# Estimates from a network trained on simulations for possibly hypothetical materials (not calculations)

ML-r2SCAN run on CrFeV12 (space group Amm2), (010) slab finished: E_vac − E_F = 4.70 eV
ML-r²SCAN+rVV10 run on C12H12EuNaO12 (space group C2221) finished: effective mass of holes = 4.9 m₀
ML-r²SCAN+rVV10 with HSE06 band edges run on I41/amd Sn(100) on F-43m VFeSb(110) (remark: this method failed a lab check) finished: Schottky barrier Φ_n = 0.64 eV
ML-r²SCAN with HSE06's shift run on a-Ta0.38Nb0.35Hf0.27O2.37 (remark: a learned potential made the glass; this method failed a lab check) finished: predicted Tauc bandgap E_g = 4.39 eV
ML-r²SCAN+rVV10 run on bilayer GaGeTe3 (remark: this method failed a lab check) finished: work of adhesion = 0.274 J m⁻²
ML-RPBE run on HoHf3S4 (space group Pm-3n), (111) slab finished: N adsorption energy (RPBE) = -1.80 eV
ML-r2SCAN run on WMo3N6 (space group P21/m) finished: predicted band gap = 0.00 eV
ML-r2SCAN run on V (space group Im-3m), dilute Rh solute finished: enthalpy of solution from the pure element = -1.70 eV